Surrogate-model predictions for materials that may not exist (not simulated directly):

When Al8Cr4La (#139) is calculated with ML-r2SCAN, the direction-averaged coefficient of linear thermal expansion (CLTE) at room temperature is 12.3 ×10⁻⁶ K⁻¹.

When SrSi on GaSb(110) is calculated with ML-r2SCAN with HSE06 band edges (remark: this method failed a lab check), the electron barrier height is 0.27 eV.

We ran ML-r2SCAN+rVV10 with HSE06 band edges on a hexagonal La(0001) contact on CdTe(110) (remark: this method failed a lab check) and found that its electron barrier height is 0.00 eV.

When the InGa3N4(010) [wurtzite (11-20)]/BaSnO3(110) heterointerface is calculated with ML-r2SCAN+rVV10 with HSE06 band edges, the ΔE_v (InGa3N4 relative to BaSnO3) is 1.84 eV.

When amorphous Cu61Ca39 oxynitride with 18% N is calculated with ML-r2SCAN+rVV10 (remark: a learned potential made the glass), the formation energy is -1.59 eV per atom.

When orthorhombic TiLa2O5 is calculated with ML-r2SCAN (remark: without LO-TO splitting), the top zone-centre optical mode is 843 1/cm.

We ran ML-r2SCAN+rVV10 with HSE06 band edges on I-42d CuAlS2(110) on Pnma SrIn2O4(100) and found that its ΔE_v (CuAlS2 relative to SrIn2O4) is 1.95 eV.

We ran ML-r2SCAN on Zn4SrSi3 (#123) and found that its unscreened plasma frequency is 3.92 eV.